Approximate values: calculated results with some random noise added.

System: the 2D heterostructure BiTeBr/WSe$_{2}$ (remark: unreliable, as it has next to no gap; this method failed a lab check: barrier for holes); functional: approximate r2SCAN+rVV10 with HSE06 band edges; barrier height for holes going from the bottom layer to the top layer: 1.3 eV.
The table lists the approximate HSE06 metastable E$_{CBM}$ - E(1−/0) for the Ca-C pair (CaGa–CO) in beta-gallium(III) oxide (C2/m) as about 0.32 eV.
Method: approximate HSE06; property: migration barrier within the (0 0 1) plane; structure: Co$_\text{i}$ migration in bulk 2H-tungsten diselenide (+1 charge state, unpaired electrons: 2); value: 0.90 eV.
The approximate r2SCAN functional places the site energy when replacing a host atom in the third silicon atomic layer, with the main interface site taken as zero for S replacing Ge or Si at the interface between Si$_{0.5}$Ge$_{0.5}$ and the Si(001) substrate (at a coverage of 1.69 × 10¹⁴ atoms cm⁻²) (remark: the alloy is an ordered stand-in) at -0.01 eV.
For the work of separation W$_{sep}$ of the Ni (111)–BN (110) (zinc blende type) interface (remark: this method failed its lab check), approximate r2SCAN+rVV10 yields about 2.94 J/m^2.
If you need the diffusivity activation energy E$_{A}$ for vacancy-mediated Mg diffusion on the Au sublattice in fcc gold, approximate r2SCAN gives 1.0 eV.
When vacancy-mediated Cr diffusion on the Ta sublattice in bcc tantalum metal is treated with approximate r2SCAN, the highest saddle-point energy for solute jumps is about 0.6 eV.
Going by approximate r2SCAN, the relative energy when substituting for Ga in the 8th GaSb atomic layer (main interface site = 0) for Al_Ga at the InAs/GaSb(001) interface (at a coverage of 1.33 × 10¹⁴ atoms cm⁻²) should be about 0.0 eV.
Using approximate HSE06, we find that the metastable E$_{CBM}$ - E(0/1+) for the S-Mg pair (SO–MgHf) in monoclinic hafnia (P2$_{1}$/c) is 3.8 eV.
As for the 2D heterostructure LaOCl/HfSeS (remark: this method failed a lab check: barrier for holes), the barrier height for holes going from the bottom layer to the top layer with approximate r2SCAN+rVV10 with HSE06 band edges comes out at 1.3 eV.
Here the binding energy (neutral defects, energy released on pairing) for F on O's site next to Mg on Zr's site in monoclinic ZrO2 (P21/c) is given by approximate HSE06 as about 3.75 eV.
The approximate HSE06 number for the binding energy (neutral defects, energy released on pairing) of an oxygen–aluminum divacancy (VO–VAl) in alpha-aluminum oxide (remark: v_Al can rearrange into a lower defect) is 8.2 eV.
